Neural-network predictions for possibly hypothetical materials:

At the ML-r2SCAN+rVV10 with HSE06 band edges level, the Zn(10-10)–WSSe monolayer (S side down) interface (remark: this method failed a lab check) shows an n-type Schottky barrier height of 0.50 eV.